Within ML-DFT (r2SCAN), glassy SrO-doped MgO (7 mol% SrO) (remark: a learned potential made the glass) is found to have a predicted gap with tail states of 3.26 eV.
glassy Ta₂O₅-SiO₂-TiO₂ (molar ratio 33.3:56:10.7) was studied in ML-hybrid DFT (HSE06) (remark: a learned potential made the glass), where its predicted gap with tail states equals 4.81 eV.
glassy Si₀.₅₃Sr₀.₂₆La₀.₂₁O₁.₀₅N₀.₃₉ was studied in ML-DFT (r2SCAN) (remark: a learned potential made the glass), where its predicted gap with tail states equals 3.22 eV.
glassy Se₆₅La₂₀Ge₁₅ was studied in ML-hybrid DFT (HSE06) (remark: a learned potential made the glass), where its predicted gap without tail states equals 2.61 eV.
glassy Si₀.₈₂Ta₀.₁₃La₀.₀₅O₁.₁₇N₀.₅₈ was studied in ML-DFT (r2SCAN) (remark: a learned potential made the glass), where its predicted gap with tail states equals 2.51 eV.
Within ML-DFT (r2SCAN), glassy GeO₂-SrO (molar ratio 87:13) (remark: a learned potential made the glass) is found to have a predicted gap with tail states of 3.47 eV.
amorphous Si52Mg48 oxynitride with 7% N was studied in ML-DFT (r2SCAN) (remark: a learned potential made the glass), where its predicted gap with tail states equals 3.73 eV.
glassy Si₄₆As₃₁Sb₁₅Ge₈ was studied in ML-hybrid DFT (HSE06) (remark: a learned potential made the glass), where its predicted gap without tail states equals 1.67 eV.
Within ML-r2SCAN+D3, amorphous Ge36As27Se27Te10 (remark: a learned potential made the glass) is found to have a predicted gap without tail states of 1.24 eV.
glassy Si₀.₄₉Al₀.₂₃La₀.₁₅Sc₀.₁₃O₀.₉₃N₀.₅₄ was studied in ML-DFT (r2SCAN) (remark: a learned potential made the glass), where its predicted gap with tail states equals 3.13 eV.
Within ML-DFT (r2SCAN), amorphous Si87Ta8Y5 oxynitride with 14% N (remark: a learned potential made the glass) is found to have a predicted gap with tail states of 3.16 eV.
Within ML-r2SCAN+D3, glassy Te₃₉Se₃₃Ge₂₈ (remark: a learned potential made the glass) is found to have a predicted gap without tail states of 1.17 eV.
glassy S₄₅Ge₂₆Se₁₇Sb₁₂ was studied in ML-hybrid DFT (HSE06) (remark: a learned potential made the glass), where its predicted gap without tail states equals 2.56 eV.
glassy S₅₁Si₂₉Te₂₀ was studied in ML-hybrid DFT (HSE06) (remark: a learned potential made the glass), where its predicted gap without tail states equals 2.67 eV.
glassy Se₄₇Ge₂₂Te₁₉As₁₂ was studied in ML-hybrid DFT (HSE06) (remark: a learned potential made the glass), where its predicted gap without tail states equals 1.87 eV.
amorphous Si68Al32 oxynitride with 18% N was studied in ML-hybrid DFT (HSE06) (remark: a learned potential made the glass), where its predicted gap with tail states equals 4.92 eV.
Within ML-r2SCAN+D3, glassy Sb₂₆S₂₅As₂₁Te₂₀Ge₈ (remark: a learned potential made the glass) is found to have a predicted gap without tail states of 1.27 eV.
amorphous Ge19Ga17S57Se7 was studied in ML-hybrid DFT (HSE06) (remark: a learned potential made the glass), where its predicted gap without tail states equals 2.77 eV.
Within ML-DFT (r2SCAN), amorphous Ti51Si39Ca10 oxynitride with 12% N (remark: a learned potential made the glass) is found to have a predicted gap with tail states of 2.44 eV.
glassy TiO₂-SiO₂-Sc₂O₃ (molar ratio 45.2:41.8:13) was studied in ML-hybrid DFT (HSE06) (remark: a learned potential made the glass), where its predicted gap with tail states equals 4.42 eV.
glassy SiO₂-BaO-Ta₂O₅ (molar ratio 58.4:29.2:12.4) was studied in ML-DFT (r2SCAN) (remark: a learned potential made the glass), where its predicted gap with tail states equals 4.05 eV.
amorphous Ti56Si36Sr8 oxynitride with 15% N was studied in ML-DFT (r2SCAN) (remark: a learned potential made the glass), where its predicted gap with tail states equals 2.38 eV.
glassy SiO₂-Al₂O₃-La₂O₃ (molar ratio 51.9:26.7:21.5) was studied in ML-hybrid DFT (HSE06) (remark: a learned potential made the glass), where its predicted gap with tail states equals 5.59 eV.
glassy S₃₇Te₃₆Ga₂₇ was studied in ML-r2SCAN+D3 (remark: a learned potential made the glass), where its predicted gap without tail states equals 1.21 eV.